At the ML-RPBE level, the (10-14) surface of PdPt2Au (R-3m) shows a RPBE-calculated oxygen adsorption energy ΔE_O* of 1.51 eV.
At the ML-RPBE level, Sr2GaSn7 (01-12) (R3) shows a RPBE-calculated oxygen adsorption energy ΔE_O* of -0.21 eV.
According to ML-r²SCAN, Cu2FeSn (110) (Fm-3m) has a H adsorption energy (r2SCAN) of -0.50 eV.
According to ML-RPBE, Rh4CaSbSn2 (001) (Pm) has a RPBE-calculated hydrogen adsorption energy ΔE_H* of -0.49 eV.
At the ML model of the study of adsorption in HSE06 (starting from r2SCAN's structures) level, PtPd (01-12) (R-3m) shows an adsorption energy E_ads of OH calculated with the HSE06 hybrid functional of 0.66 eV.
At the ML-r²SCAN level, W2Ta (001) (Fmmm) shows a NH3 adsorption energy (r2SCAN) of -1.13 eV.
At the ML model of the study of adsorption in HSE06 (starting from r2SCAN+rVV10's structures) level, Ba2Rh4Bi3 (110) (Cmce) shows a HSE06 adsorption energy of S of -2.03 eV.
At the ML model of the study of adsorption in HSE06 (starting from r2SCAN's structures) level, La6Mg2N (100) (Fm-3m) shows a HSE06 adsorption energy of H of -0.92 eV.
According to ML-RPBE, Mg3Rh2Ga3 (100) (Cmcm) has a CO adsorption energy (RPBE) of -1.08 eV.
At the ML model of the study of adsorption in HSE06+D4 (starting from r2SCAN's structures) level, ScGaO2 (101) (C2/m) shows an adsorption energy ΔE_Cl calculated with HSE06+D4 of -1.34 eV.
According to an ML model of the study of adsorption in HSE06+D4 (starting from r2SCAN's structures), HNiVO4 (001) (Imma) has a ΔE_ads(OH) at the HSE06-D4 level of 1.75 eV.
According to ML-RPBE, La12Y3Si11 (23-2) (P1) has a RPBE-calculated sulfur adsorption energy ΔE_S* of -3.32 eV.
According to ML-RPBE, Lu2ScTaNb2O12 (10-12) (P3221) has a RPBE-calculated oxygen adsorption energy ΔE_O* of 2.23 eV.
At the ML-RPBE level, the (201) surface of Mg3Sb2 (magnesium antimonide) (P42/nmc) shows a RPBE-calculated oxygen adsorption energy ΔE_O* of -0.01 eV.
According to ML-r²SCAN, Pt4W (121) (I4/m) has a CH3 adsorption energy (r2SCAN) of 0.18 eV.
At the ML-r²SCAN level, Ti4AlN3 MAX phase (10-10) shows a F adsorption energy (r2SCAN) of -2.32 eV.
According to ML-r²SCAN, Sc2BiSe (11-20) (R3m) has a H adsorption energy (r2SCAN) of -0.76 eV.
According to ML-BEEF-vdW, on RPBE's structures, HfRh3B (211) (Pm-3m) has an adsorption energy ΔE_O calculated with the BEEF-vdW functional of -1.36 eV.
According to ML-RPBE, Cu3MnS4 (101) (I-42m) has a RPBE-calculated sulfur adsorption energy ΔE_S* of 0.58 eV.
According to ML-RPBE, the (001) surface of BaSc5Sn3 (Cmcm) has a RPBE-calculated chlorine adsorption energy ΔE_Cl* of -3.00 eV.
At the ML-RPBE level, Bi2TeSe2 (01-111) (R-3m) shows a RPBE-calculated hydrogen adsorption energy ΔE_H* of 0.74 eV.
At the ML model of the study of adsorption in HSE06+D4 (starting from r2SCAN+rVV10's structures) level, the (012) surface of NaCa2ReO6 (P21/c) shows a ΔE_ads(CO) at the HSE06-D4 level of -0.99 eV.
According to ML-RPBE, the (010) surface of LiCdTeCl (I212121) has a RPBE-calculated carbon adsorption energy ΔE_C* of 4.80 eV.
According to an ML model of the study of adsorption in HSE06+D4 (starting from r2SCAN's structures), the (21-30) surface of SrCa3Ga8 (P6/mmm) has an adsorption energy ΔE_F calculated with HSE06+D4 of -2.41 eV.